Rough figures, taken from calculations and perturbed at random.

Applied to a C–N defect pair (C_Si–N_C) in 4H-silicon carbide (P63mc), approximate HSE06 gives the transition level above valence band (0/-1) as 3.07 eV.
If approximate r²SCAN is used for the N–vacancy pair moving on the Si sublattice in 4H-silicon carbide (P63mc, 2- charge state, unpaired electrons: 1), the resulting migration barrier (within the (0 0 1) plane) is 6.23 eV.
Estimated lowest energy found relative to the nearest pair (charge -1, 4.22 Å apart) for a C–Ta defect pair (C_O–Ta_Hf) in ferroelectric orthorhombic hafnium oxide (approximate r²SCAN): about 0.78 eV.
Approximate HSE06 | a H interstitial defect in sphalerite zinc selenide | metastable transition level below conduction band (+1/0) | about -0.5 eV
For the transition level above valence band (+3/+1) for a C dopant on an O site in baddeleyite-type hafnium oxide, the approximate r²SCAN value is about 2.20 eV.
Next is a Be–Si defect pair (Be_B–Si_B) in c-boron nitride, where approximate HSE06 puts the binding energy (positive if they attract) (between neutral defects) at about 6.76 eV.
